These calculated values have been blurred a little, so none is exact

o-HfO2 [Pca21], O vacancy beside Si at a Hf site by approximate HSE06 → fixed-charge binding energy (q = 0) 0.73 eV